Machine-learning estimates for materials that may not exist (not simulated directly)

Li8 Mg3 Mo4 N12 Sr3 in P3 was studied in ML-DFT-r2SCAN, where its electronic contribution to the dielectric constant from r2SCAN equals 7.7. The (010) surface of MgCr9Au4 in Cmmm was studied in ML-DFT-r2SCAN, where its workfunction equals 4.2 eV. Within ML-r2SCAN with HSE06 band edges, fluorine replacing oxygen (FO) in Mg1 O3 Si1 in Cmcm (remark: further charges may be stable) is found to have a (+/0) thermodynamic transition level above the valence band edge of 6.4 eV. MgYB glass (atomic ratio Mg:Y:B = 78:6:16) was studied in ML-DFT-r2SCAN (remark: a learned potential made the glass; the modulus is about 15% above a fully relaxed glass's), where its elastic modulus (E) equals 43 GPa. P4_2/nmc ZrO2(001) with a Fm-3m CaF2(111) overlayer was studied in ML-r2SCAN+rVV10 with HSE06 band edges, where its valence band offset Ev(CaF2) − Ev(ZrO2) equals -1.9 eV. Within ML-r2SCAN with HSE06's shift, Hf–Al–Zr–O glass (20.4 at.% Hf, 7.3 at.% Al, 6.9 at.% Zr and 65.5 at.% O) (remark: a learned potential made the glass; this method failed a lab check) is found to have a predicted band gap energy by the Tauc method of 5.4 eV. Within ML-DFT-r2SCAN, a neutral O vacancy in Sm(OH)2Cl in Pnma (O-rich) is found to have an E_form of 4.3 eV. Within ML-r2SCAN+rVV10, single-layer Sb2Te3 in contact with TiSe2 is found to have an unrelaxed interfacial cleavage energy of 0.3 J/m2. Within an ML model of a dielectric-dependent hybrid + SOC, the SrZrxHf1−xO3 (x = 0.25)/KNbO3 interface on a (001) CaSn0.25Ti0.75O3 substrate (remark: this method failed a lab check) is found to have a conduction band offset Ec(KNbO3) − Ec(SrZr0.25Hf0.75O3) of -2.9 eV. Within ML-r2SCAN+rVV10, Be and In on each other's sites in InBe2As3 in Cc (charge: 0) is found to have a defect formation energy E_form of a closely spaced antisite pair of 0.4 eV. A hydrogen interstitial defect (H_i) in Ag2 Cd1 Ge1 O4 in P2 (in the growth that favours it most) was studied in ML-r2SCAN+rVV10 with HSE06 band edges (remark: further charges may be stable), where its ΔHf (EF = E_VBM + Eg/2) equals 0.3 eV. Within ML-HSE06 + SOC, the Zn0.0625Cd0.75Mg0.1875S/Al0.25Ga0.75As0.75Sb0.25 interface on a (001) GaAs substrate (remark: this method failed a lab check) is found to have a conduction band offset Ec(Al0.25Ga0.75As0.75Sb0.25) − Ec(Zn0.0625Cd0.75Mg0.1875S) of 0.7 eV. Within ML-r2SCAN+rVV10, a (10-2) slab of C6H7N3 in P2_1/c is found to have an ionization potential (IP) of 5.4 eV. Within an ML model of the study of adsorption in HSE06 (starting from r2SCAN's structures), a (20-23) slab of C4 V1 W3 in P6_3/mmc is found to have a ΔE_H* (HSE06) of -1.1 eV. a P4/mbm V3B2(110)/Pm-3m LaAlO3(110) stack was studied in ML-r2SCAN+rVV10 with HSE06 band edges (remark: this method failed a lab check), where its φBn equals 0.7 eV. CaZnH4 in Cmcm (at 300 K) was studied in ML-DFT-r2SCAN, where its lattice thermal conductivity without isotope scattering equals 4 W/m·K.